amorphous Si0.6Sc0.4O1.8 on monolayer WS2 by ML-r2SCAN with hybrid band edges (remark: a learned potential made the glass; this method failed a lab check) → conduction-edge offset (Si$_{0.6}$Sc$_{0.4}$O$_{1.8}$ relative to WS$_2$) 2.28 eV